Machine-learning estimates, not calculations

We ran ML-predicted r²SCAN+rVV10 on RuAl2 (111) [Fddd]/Nb2O5 (100) [C2/c] and found that its work of separation is 1.99 J/m².
We ran ML-predicted r²SCAN+rVV10 on SrPd2 (111) [Fd-3m]/WN (10-10) [P-6m2] and found that its work of separation is 1.97 J/m².
We ran ML-predicted r²SCAN+rVV10 on SrHCl (001) [P4/nmm]/Sr3As4 (110) [Fdd2] and found that its work of separation is 0.41 J/m².
When Pt (110) [Fm-3m]/YSi2 (001) [I41/amd] is calculated with ML-predicted r²SCAN+rVV10, the work of separation is 4.97 J/m².
We ran ML-predicted r²SCAN+rVV10 on Na (100) [Im-3m]/TaGe2 (0001) [P6222] and found that its work of separation is 1.12 J/m².
When Pt3Sn (111)/Li2O (110) (antifluorite structure) is calculated with ML-predicted r²SCAN+rVV10 (remark: this method failed a lab check: a work of adhesion's change between two substrates), the work of separation is 1.17 J/m².
We ran ML-predicted r²SCAN+rVV10 on Sr2Nb5O9 (001) [P4/mmm]/CaMg2Sb2 (0001) [P-3m1] (remark: this method failed a lab check: work of separation) and found that its work of separation is 1.25 J/m².
When ZnAl2Se4 (001) [I-4]/TiO2 (112) [I41/amd] is calculated with ML-predicted r²SCAN+rVV10, the work of separation is 1.03 J/m².